## Rb2Se (Fm-3m), 300 K
ML-r²SCAN+rVV10 results
median group velocity of heat-carrying phonons: 1.5 km s⁻¹

## C12H14ClCuN2 (P-1)
ML-r²SCAN+rVV10 results
m_h* (DOS): 15 m₀